formula & symmetry & system & method & remark & result \\
\hline
Mo(110)/LaOBr(001) (matlockite type) interface & - & - & ML-r2SCAN+rVV10 with HSE06 band edges & - & n-type Schottky barrier 1.23 eV \\
amorphous Ag12Se84Te4 & - & - & ML-r2SCAN+rVV10 & a learned potential made the glass & formation energy 0.09 eV atom⁻¹ \\
GaP$_{0.25}$As$_{0.75}$–Al$_{0.3125}$Ga$_{0.6875}$As$_{0.9375}$Sb$_{0.0625}$ heterointerface (substrate: GaAs(001)) & - & - & ML-HSE06 + spin-orbit coupling & this method failed a lab check & conduction-band edge of Al$_{0.3125}$Ga$_{0.6875}$As$_{0.9375}$Sb$_{0.0625}$ above that of GaAs$_{0.75}$P$_{0.25}$ 0.08 eV \\
non-crystalline Al$_{0.58}$Si$_{0.35}$Sr$_{0.07}$O$_{x}$N$_{y}$ (N/(N+O) = 0.41) & - & - & ML-r2SCAN with HSE06's shift & a learned potential made the glass; this method failed a lab check & estimated Tauc gap 4.88 eV \\
SrCaSn5Ir3Ru8 & I4/mmm & - & ML-r2SCAN+rVV10 & - & estimated band gap 0.00 eV \\
Sc$_{3}$Rb$_{3}$PoSe$_{5}$ & Pm & $\mathrm{V_{Se}}^{×}$, Se-rich regime & ML-r²SCAN & - & formation energy 4.47 eV \\
V$_{2}$Mg$_{2}$O$_{7}$ & C2/c & V/Mg site exchange, charge: 0 & ML-r²SCAN & - & formation energy of a pair of neighbouring anti-site defects 2.87 eV \\
a-Ca$_{0.8}$Al$_{0.2}$O$_{1.1}$ on top of 4H-SiC & - & - & ML-r2SCAN with hybrid band edges & a learned potential made the glass; this method failed a lab check & electron barrier height -0.15 eV \\
Sr–GaSb(110) interface & - & - & ML-r2SCAN with HSE06 band edges & this method failed a lab check & n-type Schottky barrier 0.29 eV \\
non-crystalline Zr$_{0.53}$Bi$_{0.24}$Si$_{0.23}$O$_{1.88}$ & - & - & ML-r2SCAN+rVV10 & a learned potential made the glass & density 5.62 g/cm^3 \\
a-Al$_{2}$O$_{3}$/largely disordered CoY interface & - & - & ML-r²SCAN & a learned potential made the glass; this method failed a lab check & WF_eff 3.23 eV \\
ZnGa2Ag6Sb7Rh4 & Cm & (010) surface & ML-r²SCAN & - & surface energy γ 0.81 J/m² \\
WRuO$_{5}$ & P2$_{1}$/c & $\mathrm{V_{O}}^{×}$, O-rich regime & ML-r²SCAN & - & formation energy 3.27 eV \\
NaSb$_{0.75}$Ta$_{0.25}$O$_{3}$–KNbO$_{3}$ heterointerface (substrate: SrTiO$_{3}$(001)) & - & - & an ML model of a dielectric-dependent hybrid + spin-orbit coupling & this method failed a lab check & valence-band edge of NaTa$_{0.25}$Sb$_{0.75}$O$_{3}$ above that of KNbO$_{3}$ -0.66 eV \\
Sc$_{5}$P$_{8}$(13$\bar{1}$) slab & C2/m & - & ML-r²SCAN & - & surface energy γ 0.85 J/m² \\
PbAl2S4 & Cccm & - & ML-r²SCAN & - & effective mass of a hole (m*$_{h}$) 0.83 m₀ \\
Cd$_{0.3125}$Zn$_{0.6875}$Se–Zn$_{0.5625}$Mg$_{0.4375}$S$_{0.3125}$Se$_{0.5}$Te$_{0.1875}$ heterointerface (substrate: In$_{0.375}$Al$_{0.625}$As(001)) & - & - & ML-HSE06 + spin-orbit coupling & this method failed a lab check & valence-band edge of Zn$_{0.6875}$Cd$_{0.3125}$Se above that of Zn$_{0.5625}$Mg$_{0.4375}$S$_{0.3125}$Se$_{0.5}$Te$_{0.1875}$ 0.07 eV \\
GaIn$_{2}$Te$_{4}$(102) slab & I$\bar{4}$2m & - & ML-r²SCAN & - & surface energy γ 0.17 J/m² \\
UMgB$_{2}$O$_{7}$ & Pbcm & - & ML-r2SCAN+U & - & electron band mass 33 m₀ \\
Ni(111)/VSi-terminated V$_{3}$Si(001) (A15 type) interface & - & - & ML-r2SCAN+rVV10 & this method failed a lab check & work of separation (WoS) 4.65 J/m² \\
MoAg$_{2}$Se$_{4}$ & I$\bar{4}$2m & - & ML-vdW-DF-cx & - & estimated band gap 0.51 eV \\
K3Rb2Si3Ge2 & P-43n & - & ML-r²SCAN & - & incompressibility 18.8 GPa \\
Zr(0001)/MgAl$_{2}$O$_{4}$(001) (spinel type) interface & - & - & ML-r2SCAN+rVV10 with HSE06 band edges & - & n-type Schottky barrier 2.27 eV \\
NbK$_{3}$Cl$_{2}$O$_{7}$ & P$\bar{4}$3m & - & ML-r²SCAN & - & clamped-ion permittivity ε$_{∞}$ computed with the r2SCAN functional 2.58 \\
Rh$_{5}$Zr$_{2}$MgB$_{2}$(221) slab & P4/mbm & - & ML-r²SCAN & - & surface energy γ 2.28 J/m² \\
PdS & P4$_{2}$/mmc & at a temperature of 300 K & ML-r²SCAN & - & isotope-pure lattice thermal conductivity (LTC) 50 W m⁻¹ K⁻¹ \\
PaHgTl$_{2}$Br$_{6}$ & P1 & - & ML-r2SCAN+rVV10 & - & effective mass of a hole (m*$_{h}$) 19.8 m₀ \\
a-Ho$_{0.7}$Al$_{0.3}$Po$_{1.5}$ on top of GaN & - & - & ML-r2SCAN with hybrid band edges & a learned potential made the glass; this method failed a lab check; 4f levels left out & electron barrier height 0.95 eV \\
InBiSe$_{2}$(10$\bar{1}$4) slab & R$\bar{3}$m & - & ML-r²SCAN & - & surface energy γ 0.21 J/m² \\
ScKSe$_{2}$ & P6$_{3}$/mmc & - & ML-r2SCAN+rVV10 & - & isotope-pure κ$_{ph}$ at T = 300 K, averaged over directions (BTE, r2SCAN) 4.5 W m⁻¹ K⁻¹ \\
Ga$_{7}$Au$_{12}$Ba$_{2}$(0001) slab & P$\bar{3}$ & - & ML-r²SCAN & - & DFT-r2SCAN adsorption energy of atomic nitrogen 0.90 eV \\
Cs3Y2ScS6 & C2/m & - & ML-r2SCAN+rVV10 & - & isotope-pure κ$_{ph}$ at T = 300 K, averaged over directions (BTE, r2SCAN) 2.70 W m⁻¹ K⁻¹ \\